| Compound | Symmetry | Theory | CB spin-splitting coefficient α [eV Å] |
|---|---|---|---|
| C6H6MnCl2N4 | P21/c | ML-r2SCAN + spin-orbit coupling | 0.0000 |